Estimates from a network trained on simulations for real and hypothetical materials

Calculations on melt-quenched amorphous Ga₀.₀₇Ge₀.₀₃Sb₀.₃Se₀.₆ with ML-r2SCAN+D3 (remark: a learned potential made the glass) yield an estimated band gap Eg excluding band-tail states of 1.5 eV. Calculations on melt-quenched amorphous Ge₀.₁₃Si₀.₀₇Te₀.₅₁Se₀.₂₉ with ML-hybrid DFT (HSE06) (remark: a learned potential made the glass) yield an estimated band gap Eg excluding band-tail states of 1.6 eV. With ML-hybrid DFT (HSE06), we obtain for melt-quenched amorphous SiAlOxNy (Si:Al = 67:33, O:N = 77:23) (remark: a learned potential made the glass) an estimated energy gap including band tails of 4.8 eV. Calculations on melt-quenched amorphous Mg₀.₄₈Ti₀.₃Si₀.₂₂O₁.₅₂ with ML-DFT (r2SCAN) (remark: a learned potential made the glass) yield an estimated energy gap including band tails of 3.3 eV. With ML-DFT (r2SCAN), we obtain for melt-quenched amorphous AlSiYOxNy (Al:Si:Y = 47:38:15, O:N = 80:20) (remark: a learned potential made the glass) an estimated energy gap including band tails of 3.6 eV. Calculations on melt-quenched amorphous Ge₀.₄₂Si₀.₀₆Te₀.₃₅Se₀.₁₇ with ML-r2SCAN+D3 (remark: a learned potential made the glass) yield an estimated band gap Eg excluding band-tail states of 1.1 eV. Calculations on melt-quenched amorphous Ti₀.₆₆Sr₀.₂₈Si₀.₀₆O₁.₇₂ with ML-DFT (r2SCAN) (remark: a learned potential made the glass) yield an estimated energy gap including band tails of 3.2 eV. Calculations on melt-quenched amorphous Ge₀.₂₉Si₀.₂₄Se₀.₄₇ with ML-r2SCAN+D3 (remark: a learned potential made the glass) yield an estimated band gap Eg excluding band-tail states of 1.6 eV. With ML-DFT (r2SCAN), we obtain for melt-quenched amorphous Mg₀.₄Al₀.₃₉Si₀.₂₁O₁.₄₀₅ (remark: a learned potential made the glass) an estimated energy gap including band tails of 4.0 eV. Calculations on melt-quenched amorphous Si₀.₀₄Sb₀.₀₉Te₀.₇₄Se₀.₁₃ with ML-hybrid DFT (HSE06) (remark: a learned potential made the glass) yield an estimated band gap Eg excluding band-tail states of 1.2 eV. With ML-DFT (r2SCAN), we obtain for melt-quenched amorphous Si₀.₄₄Ta₀.₃₆Al₀.₂O₂.₀₈ (remark: a learned potential made the glass) an estimated energy gap including band tails of 3.8 eV. Calculations on amorphous Al60La22Y18 oxynitride with 17% N with ML-hybrid DFT (HSE06) (remark: a learned potential made the glass) yield an estimated energy gap including band tails of 4.1 eV. Calculations on amorphous Mg78As22 oxide with ML-DFT (r2SCAN) (remark: a learned potential made the glass) yield an estimated energy gap including band tails of 3.4 eV. With ML-hybrid DFT (HSE06), we obtain for amorphous Si52Y40Ta8 oxynitride with 20% N (remark: a learned potential made the glass) an estimated energy gap including band tails of 4.4 eV. Calculations on amorphous Si74Al26 oxynitride with 19% N with ML-hybrid DFT (HSE06) (remark: a learned potential made the glass) yield an estimated energy gap including band tails of 5.0 eV. Calculations on melt-quenched amorphous Ta₀.₄₃Al₀.₃₆Si₀.₂₁O₂.₀₃₅ with ML-hybrid DFT (HSE06) (remark: a learned potential made the glass) yield an estimated energy gap including band tails of 4.9 eV. With ML-DFT (r2SCAN), we obtain for amorphous Si56Sr36Mg8 oxynitride with 15% N (remark: a learned potential made the glass) an estimated energy gap including band tails of 3.5 eV. With ML-DFT (r2SCAN), we obtain for melt-quenched amorphous Y₀.₄₃Si₀.₃₃La₀.₂₄O₁.₆₆₅ (remark: a learned potential made the glass) an estimated energy gap including band tails of 4.4 eV. With ML-hybrid DFT (HSE06), we obtain for melt-quenched amorphous Si₀.₁₈As₀.₂₆S₀.₅₆ (remark: a learned potential made the glass) an estimated band gap Eg excluding band-tail states of 3.0 eV. With ML-r2SCAN+D3, we obtain for melt-quenched amorphous Al₀.₀₅As₀.₅₉Te₀.₁₁Se₀.₂₅ (remark: a learned potential made the glass) an estimated band gap Eg excluding band-tail states of 1.4 eV. With ML-hybrid DFT (HSE06), we obtain for melt-quenched amorphous SiMgScAlOxNy (Si:Mg:Sc:Al = 63:15:15:7, O:N = 67:33) (remark: a learned potential made the glass) an estimated energy gap including band tails of 4.3 eV. Calculations on melt-quenched amorphous Si₀.₅₁Sr₀.₄Ta₀.₀₉O₁.₆₄₅ with ML-hybrid DFT (HSE06) (remark: a learned potential made the glass) yield an estimated energy gap including band tails of 5.3 eV. With ML-hybrid DFT (HSE06), we obtain for amorphous As11Si2Se87 (remark: a learned potential made the glass) an estimated band gap Eg excluding band-tail states of 2.2 eV. With ML-DFT (r2SCAN), we obtain for melt-quenched amorphous SiTaYOxNy (Si:Ta:Y = 63:32:5, O:N = 94:6) (remark: a learned potential made the glass) an estimated energy gap including band tails of 3.3 eV.